compound, space group, case, method, result
HgNa2GeO4, Pmn2_1, -, ML-r2SCAN, mh* 4 m0
magnesium yttrium fluoride (MgY2F8), C2/m, (11-2) slab, ML-r2SCAN, IP 9.0 eV